formula; symmetry; system; method; remark; result
Bi2Se; I41/amd; -; ML-r2SCAN+rVV10; -; plasma energy ħω_p 3.46 eV
Pb3Fe10GeO20; C2/m; -; ML-r2SCAN+U; -; E_f -1.64 eV per atom
triniobium germanide (Nb3Ge); Pm-3n, #223; (321) surface; ML-DFT (r2SCAN); -; work function 3.79 eV
rhombohedral Al2O3(01-12) deposited on trigonal BeF2(10-11); -; -; ML-r2SCAN+rVV10; this method failed a lab check; work of interfacial separation 1.52 J m⁻²
amorphous P24Ga7Te55Se14; -; -; ML-r2SCAN+rVV10; a learned potential made the glass; energy of formation ΔE_f 0.04 eV per atom
cubic BaO(100) deposited on tetragonal TeO2(110); -; -; ML-r2SCAN+rVV10; this method failed a lab check; work of interfacial separation 1.04 J m⁻²
NiMn3Ge3(110) surface; Pnma, #62; -; ML-DFT (r2SCAN); -; work function 4.51 eV
interface of La0.5Y0.5Sc0.75Lu0.25O3 with LaLuO3, coherently strained to (001)-oriented LaYO3; -; -; an ML model of a dielectric-dependent hybrid with spin–orbit coupling; this method failed a lab check; conduction band offset ΔE_c (positive if lower in La0.5Y0.5Sc0.75Lu0.25O3) 0.71 eV
Pmmn Cu3Ge(001) on Ima2 Sr2In2O5(100); -; -; ML-r2SCAN+rVV10; this method failed a lab check; work of interfacial separation 1.90 J m⁻²
Zn2SiTe4; P-1; (011) surface; ML-r2SCAN+rVV10; -; specific surface energy 0.35 J m⁻²
Y2AgSn3; Fmmm; (211) surface; ML-DFT (r2SCAN); -; work function 4.03 eV
NiAsSe; Pbcn; (100) surface; ML-RPBE; -; RPBE adsorption energy of H 0.27 eV